# Estimates from a network trained on simulations (not calculations)

1. GePt5 in C2/m: ML-DFT (r2SCAN) average sound speed v_avg 1.74 km s⁻¹
2. HfN2OSc in P2_1/c: ML-DFT (r2SCAN) average sound speed v_avg 3.83 km s⁻¹
3. Cl4ErLi in P3m1: ML-r2SCAN+rVV10 average sound speed v_avg 1.77 km s⁻¹
4. VZn3 in Pm-3m: ML-DFT (r2SCAN) average sound speed v_avg 3.49 km s⁻¹
5. CrKO6Sr2 in I4/m: ML-r2SCAN+U average sound speed v_avg 2.72 km s⁻¹
6. Cs2H12N6Zr in R-3c: ML-DFT (r2SCAN) average sound speed v_avg 1.98 km s⁻¹
7. AlPd6Rh2 in C2/m: ML-DFT (r2SCAN) average sound speed v_avg 2.71 km s⁻¹
8. GeOSc2 in P-4m2: ML-DFT (r2SCAN) average sound speed v_avg 3.56 km s⁻¹
9. AlSc6Zn5 in Cmmm: ML-DFT (r2SCAN) average sound speed v_avg 3.68 km s⁻¹
10. Pd8InTe2 in C2/m: ML-DFT (r2SCAN) average sound speed v_avg 1.91 km s⁻¹
11. Mg4MnPt2 in R-3m: ML-DFT (r2SCAN) average sound speed v_avg 2.57 km s⁻¹
12. F2Mg3O5PdSr in P-1: ML-r2SCAN+rVV10 average sound speed v_avg 3.89 km s⁻¹
13. Au3Ga10Ge5Ru12 in P6_3/mmc: ML-DFT (r2SCAN) average sound speed v_avg 2.92 km s⁻¹
14. AuSr2Ti in Pmn2_1: ML-DFT (r2SCAN) average sound speed v_avg 1.80 km s⁻¹
15. SrZn2O3 in Immm: ML-DFT (r2SCAN) average sound speed v_avg 3.54 km s⁻¹
16. Ag4Ca9Co2Cu2Ir4 in I4_1md: ML-DFT (r2SCAN) average sound speed v_avg 2.26 km s⁻¹
17. La3Cu2AgSn3F29 in P-3: ML-DFT (r2SCAN) average sound speed v_avg 2.46 km s⁻¹
18. AlNiRh2Ti3Zn2 in Amm2: ML-DFT (r2SCAN) average sound speed v_avg 3.20 km s⁻¹
19. F3La in P4/nmm: ML-DFT (r2SCAN) average sound speed v_avg 2.90 km s⁻¹
20. Rh5ZnP6 in Immm: ML-DFT (r2SCAN) average sound speed v_avg 3.27 km s⁻¹
21. Nb2Pd5 in C2/m: ML-DFT (r2SCAN) average sound speed v_avg 2.90 km s⁻¹
22. Dy2HfO5 in Pnma: ML-DFT (r2SCAN) average sound speed v_avg 3.25 km s⁻¹
23. InMg2Y in P4/mmm: ML-DFT (r2SCAN) average sound speed v_avg 2.94 km s⁻¹
24. Ca3Pd4Y in Im-3m: ML-DFT (r2SCAN) average sound speed v_avg 2.38 km s⁻¹